Estimates for ideal, clean interfaces

| compound | theory | remark | work of separation [J/m²] |
|---|---|---|---|
| film of hexagonal PdTe(10-10) on cubic HoTe(100) | ML-predicted r2SCAN+rVV10 | - | 1.13 |
| P-6m2 WC(10-10) on P21/m Ir4Si5(001) | ML-predicted r2SCAN+rVV10 | - | 3.67 |
| film of trigonal BaZnO2(01-12) on cubic KZnF3(110) | ML-predicted r2SCAN+rVV10 | - | 1.2 |
| film of rhombohedral PtCoO2(11-20) on cubic ZrRu(100) | ML-predicted r2SCAN+rVV10 | - | 4.73 |
| film of trigonal Ag2F(10-10) on orthorhombic LaRh(010) | ML-predicted r2SCAN+rVV10 | - | 2.52 |
| film of rhombohedral Sb2TeSe2(0001) on orthorhombic Ba2ZnAs2(010) | ML-predicted r2SCAN+rVV10 | - | 0.52 |
| film of cubic Mo(100) on orthorhombic HfSi2(010) | ML-predicted r2SCAN+rVV10 | - | 4.69 |
| film of cubic MgTe2(100) on rhombohedral BaTiF6(10-10) | ML-predicted r2SCAN+rVV10 | - | 0.43 |
| Pm-3m TbHg(110) on P-4m2 CdZnTe2(112) [zincblende (110)] | ML-predicted r2SCAN+rVV10 | this method failed a lab check: work of separation | 1.37 |
| film of monoclinic Ta2O5(100) on rhombohedral CaSnO3(0001) | ML-predicted r2SCAN+rVV10 | - | 0.84 |
| Fm-3m KH(100) on I41/a SrZnF4(001) | ML-predicted r2SCAN+rVV10 | - | 0.55 |
| R-3m SrCN2(01-12) on Cmm2 V2MoO8(010) | ML-predicted r2SCAN+rVV10 | - | 1.24 |